Estimates for ideal, clean interfaces

| formula | method | remark | interfacial work of separation [J m⁻²] |
|---|---|---|---|
| niobium disilicide (10-11) on Rb2PtS2(011) | estimated r²SCAN+rVV10 | this method failed a lab check: work of separation | 0.6 |
| Pm-3m LaPb3(111) on P63/mmc Sm(0001) | estimated r²SCAN+rVV10 | - | 1.87 |